Surrogate-model predictions

formula, space group, system, theory, remark, result
rock-salt MgO, -, S at the O position adjacent to Al at the Mg position, ML-predicted DFT-HSE06, -, "E_bind (p-type limit, E_F = E_v, isolated defects minus complex) -0.75 eV"
monoclinic HfO2, -, K interstitial defect adjacent to Mg at the Hf position, ML-estimated DFT-HSE06, shallow levels aren't counted, (+1/-1) thermodynamic transition level above the valence band edge 1.05 eV
zinc-blende GaP, F-43m, Cl on P's site next to interstitial F, ML-predicted DFT-HSE06, -, "E_bind (neutral defects, isolated defects minus complex) 2.27 eV"
beta-Ga2O3, -, native O interstitial adjacent to Mo at the Ga position, ML-DFT-HSE06, -, "E_bind (Fermi level at the host's own trapped hole's level, isolated defects minus complex) -1.15 eV"
HfZrO4, "Pc, No. 7", "N interstitial defect adjacent to Mn at the Hf position, an ordered alloy", ML-DFT-HSE06, -, "E_bind ((Mn(Hf)-N(i))^-3 from Mn(Hf)^-2 + N(i)^-1, isolated defects minus complex) -0.05 eV"
diamond cubic Si, "Fd-3m, No. 227", O interstitial defect adjacent to a Be interstitial defect, ML-estimated DFT-HSE06, -, "E_bind ((Be(i)-O(i))^+2 from Be(i)^+2 + O(i)^0, isolated defects minus complex) 0.57 eV"
CuAu-I ordered InGaAs2, P-4m2, "Fe on In's site next to W on Ga's site, an ordered alloy", ML-DFT-HSE06, shallow levels aren't counted, (+2/+1) thermodynamic transition level below the conduction band edge 0.56 eV
h-BN, "P63/mmc, No. 194", Y at the B position adjacent to Y at the B position, ML-predicted DFT-HSE06, shallow levels aren't counted, (-1/-2) thermodynamic transition level above the valence band edge 5.51 eV
C, "Fd-3m, No. 227", N interstitial defect adjacent to a Cl interstitial defect, ML-estimated DFT-HSE06, shallow levels aren't counted, (0/-1) thermodynamic transition level below the conduction band edge 0.55 eV
c-In2O3, -, F interstitial defect adjacent to Ca at the In position, ML-estimated DFT-HSE06, -, "E_bind (neutral defects, isolated defects minus complex) 0.84 eV"
α-quartz SiO2, -, Sn at the Si position adjacent to Nb at the Si position, surrogate DFT-HSE06, shallow levels aren't counted, (0/-1) thermodynamic transition level above the valence band edge 5.4 eV
zinc-blende InP, "F-43m, No. 216", "migration of the Al(In)–Vac(In) pair, q=-3", ML-predicted DFT-HSE06, -, migration barrier 2.27 eV
3C-SiC, -, O at the C position adjacent to Ag at the Si position, surrogate DFT-HSE06, -, "E_bind ((Ag(Si)-O(C))^0 from Ag(Si)^-2 + O(C)^+2, isolated defects minus complex) 3.65 eV"
β-Si3N4, "P63/m, No. 176", native Si interstitial adjacent to Te at the N position, estimated DFT-HSE06, -, "E_bind ((Te(N)-Si(i))^+1 from Te(N)^+1 + Si(i)^0, isolated defects minus complex) 0.78 eV"
hexagonal La2O3, -, Li at the La position adjacent to F at the O position, ML-estimated DFT-HSE06, shallow levels aren't counted, (-1/-3) thermodynamic transition level above the valence band edge 5.21 eV
wurtzite ZnO, -, O vacancy defect adjacent to Zr at the Zn position, estimated DFT-HSE06, -, "E_bind ((Zr(Zn)-Vac(O))^+2 from Zr(Zn)^+2 + Vac(O)^0, isolated defects minus complex) -0.3 eV"